Neural-network predictions for materials that may not exist (not calculations).

Q: What does ML-r²SCAN give for tetragonal Ge2Ir2Tb (P4/nmm)?
A: The enthalpy of formation is -0.8 eV per atom.

Q: What does ML-r²SCAN give for triclinic C16H14N4O4 (P-1) (remark: without LO-TO splitting)?
A: The highest-frequency Γ mode without LO–TO splitting is 3302 cm⁻¹.